Machine-learning estimates, not calculations

ML-estimated r2SCAN+rVV10 predicts that ZrOS(100) [P2$_1$3] with a V(100) [Im$\bar{3}$m] overlayer (remark: this method failed a lab check: work of separation) has a work of separation of 2.92 J/m².
ML-estimated r2SCAN+rVV10 gives LiNbO$_2$(0001) [P6$_3$/mmc] with a ZnGa$_2$O$_4$(111) [Fd$\bar{3}$m] overlayer a work of separation of 2.91 J/m².
ML-estimated r2SCAN+rVV10 predicts that MgO(100) [Fm$\bar{3}$m] with a TiAl(110) [P4/mmm] overlayer (remark: this method failed a lab check: work of separation) has a work of separation of 0.66 J/m².
ML-estimated r2SCAN+rVV10 gives ZnTe(111)B [F$\bar{4}$3m] with a RbLaSe$_2$(0001) [R$\bar{3}$m] overlayer a work of separation of 0.47 J/m².
ML-estimated r2SCAN+rVV10 gives RbHoO$_2$(0001) [R$\bar{3}$m] with a BAs(111)B [F$\bar{4}$3m] overlayer a work of separation of 0.53 J/m².
ML-estimated r2SCAN+rVV10 predicts that an AgMg(110)/VSi$_2$(0001) stack (remark: this method has passed no lab check, and failed one on pairs that react) has a work of separation of 2.14 J/m².
ML-estimated r2SCAN+rVV10 predicts that CaTi$_2$O$_4$(021) [Cmcm] with a NiSi(001) [Pnma] overlayer has a work of separation of 2.93 J/m².
ML-estimated r2SCAN+rVV10 gives Tm(0001) [P6$_3$/mmc] with an YH$_2$(111) [Fm$\bar{3}$m] overlayer a work of separation of 2.12 J/m².
ML-estimated r2SCAN+rVV10 gives F-43m GaAs(110) on P-3m1 TiS2(0001) a work of separation of 0.26 J/m².
ML-estimated r2SCAN+rVV10 predicts that a Hf(0001)/V$_2$O$_5$(001) stack (remark: this method failed a lab check: a work of adhesion's change between two substrates) has a work of separation of 4.64 J/m².
ML-estimated r2SCAN+rVV10 gives a Pd(001)/RhSi(110) stack (remark: this method has passed no lab check, and failed one on pairs that react) a work of separation of 3.84 J/m².
ML-estimated r2SCAN+rVV10 predicts that V$_6$C$_5$(0001) [P3$_1$12] with a LaCu$_2$(0001) [P6/mmm] overlayer has a work of separation of 3.68 J/m².
ML-estimated r2SCAN+rVV10 gives CoSn(10$\bar{1}$0) [P6/mmm] with an In(101) [I4/mmm] overlayer a work of separation of 1.92 J/m².
ML-estimated r2SCAN+rVV10 gives V(110) [Im$\bar{3}$m] with a Fe$_4$N(111) [Pm$\bar{3}$m] overlayer a work of separation of 5.61 J/m².
ML-estimated r2SCAN+rVV10 predicts that BiAlO$_3$(11$\bar{2}$0) [R3c] with a CaSnO$_3$(100) [Pnma] overlayer has a work of separation of 3.2 J/m².
ML-estimated r2SCAN+rVV10 predicts that WC(11$\bar{2}$0) [P$\bar{6}$m2] with a TiO(001) [C2/m] overlayer has a work of separation of 3.22 J/m².
ML-estimated r2SCAN+rVV10 predicts that LaRu$_2$(110) [Fd$\bar{3}$m] with a Ti$_2$AlC(0001) [P6$_3$/mmc] overlayer has a work of separation of 4.19 J/m².
ML-estimated r2SCAN+rVV10 gives SnF$_3$(100) [Fm$\bar{3}$m] with a LaAsTe(101) [Pnma] overlayer a work of separation of 0.48 J/m².
ML-estimated r2SCAN+rVV10 predicts that SrCO$_3$(001) [Pnma] with a Hf$_2$Ge(112) [I4/mcm] overlayer (remark: this method failed a lab check: work of separation) has a work of separation of 1.44 J/m².
ML-estimated r2SCAN+rVV10 predicts that R-3m TlErS2(0001) on P-3m1 CaZn2P2(0001) has a work of separation of 0.33 J/m².
ML-estimated r2SCAN+rVV10 gives MgBr$_2$(0001) [P$\bar{3}$m1] with a Nb$_2$AlC(0001) [P6$_3$/mmc] overlayer (remark: this method failed a lab check: work of separation) a work of separation of 0.32 J/m².
ML-estimated r2SCAN+rVV10 gives P6/mmm SrPd5(10-10) on I-42m V3S(101) a work of separation of 3.83 J/m².
ML-estimated r2SCAN+rVV10 predicts that P-3m1 NiTe2(0001) on P-3m1 MgBe2N2(0001) (remark: this method failed a lab check: work of separation) has a work of separation of 0.38 J/m².
ML-estimated r2SCAN+rVV10 predicts that NiAl(110) [Pm$\bar{3}$m] with a TaS$_2$(0001) [P6$_3$/mmc] overlayer has a work of separation of 1.35 J/m².